Estimates, from a fitted model

Columns: ML-estimated band gap E_g [electron-volts]; ML-estimated shear modulus μ [GPa]; ML-estimated hardness [gigapascals]
Co2Bi2Te2O3, 0.56 29.4 2.6
Cd0.01Ga0.99Te0.01As0.99, 1.37 44.3 6.5
Li2CdGeSe4 (Pc), 2.19 14.9 1.8
Cr4 Ni1 O10 Sc2, 2.65 88 15
BaNb2P2S11, 1.89 14.3 2.3
Cr1 Mn1 Se2, 1.42 21.1 2.0
B5 Ba1 K1 S9, 3.05 12.9 3.1
Ga5 O6 Rb1, 3.91 43.9 6.8
Ga0.7In1.3Se3, 2.05 17.2 2.7
Cd0.99Bi0.01O, 2.47 47.6 3.8
La1.2Ga1.8InCuS7, 2.30 25.4 3.8
Pb0.76Sn0.24Se, 0.06 26.1 0.53
Rh0.08Ru0.92S1.95, 1.28 123 17
BaIn2Ni0.98Cr0.02O5, 1.94 56 6.6
YSbSr2O6, 4.14 75 7.4
Ca2O5S, 6.41 30.7 3.6
Ga1.67Sb0.33Te0.15, 0.74 26.2 2.6
In1 S3 Sb1, 1.68 18.4 1.2
Ag5 Cl2 S4 Te1, 1.88 9.8 0.9
Cu1.95Ca0.05O, 2.36 10.6 2.1
Ni0.41Pb0.59O, 1.89 27.8 3.1
SmSc0.98In0.02O3, 5.56 87 9
Ba0.25Sr0.75CoF5, 3.02 25.8 2.6
Ag1 Cr1 S6 Sn2, 1.07 26.2 2.8
MnTe1.8Ir0.2O6, 2.11 41.0 5.7
Pr2Dy2Mo3O15, 3.34 42.9 5.2
LiCa2.82Ba0.18NbO6 (R-3c, rhombohedral), 4.23 61 7.3
H2 Rb2 S4 Ti1, 2.81 7.1 1.3
Cd3 Cl4 O1, 4.06 12.6 0.8
RbAuF0.15I2.85, 1.07 6.0 0.71
Ca2 Co1 S7 Si2, 2.61 22.7 3.2
Bi1.69Sb0.31Te3, 0.15 19.2 0.8